compound, symmetry, theory, average interband contribution to Im(ε) in the 800–2500 nm range
monoclinic AlPSc, P21/c, ML-r2SCAN+rVV10, 21
orthorhombic Pt3Rh3Zn2, Pmmm, ML-DFT (r2SCAN), 65
Sc4Co3Ga16, P4/mmm, ML-DFT (r2SCAN), 35
Sr6CaMg5Pb, R3m, ML-DFT (r2SCAN), 32
monoclinic Ag3B3GeLa3Ti7, Cm, ML-DFT (r2SCAN), 38
monoclinic Ag2InMg4, Pc, ML-DFT (r2SCAN), 64
ScPtSi, P-62m, ML-DFT (r2SCAN), 20
Mn3Bi2S2, C2/m, ML-DFT (r2SCAN), 22
YNiIrIn, F-43m, ML-DFT (r2SCAN), 33
Sb4SnC2S, P-6m2, ML-DFT (r2SCAN), 22
orthorhombic Rh2SnTi6, Immm, ML-DFT (r2SCAN), 49
tetragonal AsInSr, P4/nmm, ML-r2SCAN+rVV10, 9
tetragonal Bi2MgRh2, I4/mmm, ML-r2SCAN+rVV10, 29
tetragonal RhTa2Zr6, P42/mnm, ML-DFT (r2SCAN), 60
orthorhombic GeHfPd2, Cmcm, ML-DFT (r2SCAN), 20
monoclinic Pt2SSe3Y6, C2/m, ML-DFT (r2SCAN), 21